NaLi2CeSb2 (P-3m1), I on Ce's site by ML-r2SCAN+rVV10 with HSE06 band edges (remark: further charges may be stable) -> transition level above valence band (0/-1) 0.5 eV
tetragonal Cd2GeSiP4 (I-4), arsenic at the silicon position by ML-HSE (remark: further charges may be stable) -> transition level above valence band (0/-1) 1.7 eV
orthorhombic LaB3O6 (Ibam), oxygen-site vacancy by ML-r2SCAN with HSE06 band edges (remark: further charges may be stable) -> transition level above valence band (0/-1) 5.9 eV
monoclinic ZrF4 (P21/c), sulfur at the fluorine position by ML-r2SCAN with HSE06 band edges (remark: further charges may be stable) -> transition level above valence band (0/-1) 5.2 eV
tetragonal LaCuOS (P4/nmm), magnesium at the lanthanum position by ML-r2SCAN with HSE06 band edges (remark: further charges may be stable) -> transition level above valence band (0/-1) 0.0 eV
Gd(IO3)3 (P21/c), N on O's site by ML-r2SCAN with HSE06 band edges (remark: further charges may be stable) -> transition level above valence band (0/-1) 2.1 eV
Ba(N3)2 (P21/m), Si on N's site by ML-DD-RSH-CAM (remark: further charges may be stable) -> transition level above valence band (0/-1) 3.5 eV
triclinic Ba4La4Sc3InO16 (P-1), antisite lanthanum on the barium sublattice by ML-HSE (remark: further charges may be stable) -> transition level above valence band (0/-1) 4.7 eV